# Predictions of a model fitted to DFT (not first-principles results)

With ML-DFT (r2SCAN), we obtain for rhombohedral BeAlPS [R3] a birefringence δ of 0.014.

Calculations on CaZn2F6 [P-31m] with ML-r²SCAN+U and HSE06 yield a birefringence δ of 0.025.

With ML-hybrid DFT (HSE06), we obtain for orthorhombic Ba3In2WO9 [Immm] a birefringence δ of 0.009.

Calculations on rhombohedral LiLuO2 [R-3m] with ML-hybrid DFT (HSE06) yield a birefringence δ of 0.133.

With ML-hybrid DFT (HSE06), we obtain for monoclinic ZnFeO(TaO4) [Cc] a birefringence δ of 0.104.

Calculations on monoclinic BiSbO3 [P21/c] with ML-hybrid DFT (HSE06) yield a birefringence δ of 0.119.

With ML-r²SCAN, of the electrons alone, at long wavelengths, we obtain for orthorhombic TiHfO4 [Pmn21] a birefringence δ of 0.171.

With ML-hybrid DFT (HSE06), we obtain for Ag2SrSiS4 [I-42m] a birefringence δ of 0.155.

Calculations on HgGe4Te4Se [P1] with ML-r²SCANh, of the electrons alone, at long wavelengths yield a birefringence δ of 0.827.

With ML-hybrid DFT (HSE06), we obtain for monoclinic ScPuO5 [C2/c] a birefringence δ of 0.280.

With ML-r²SCAN and r²SCAN+rVV10, we obtain for monoclinic bismuth tetrathiophosphate [P21/c] a birefringence δ of 0.337.

With ML-r²SCAN, of the electrons alone, at long wavelengths, we obtain for orthorhombic dibarium germanate [Pnma] a birefringence δ of 0.033.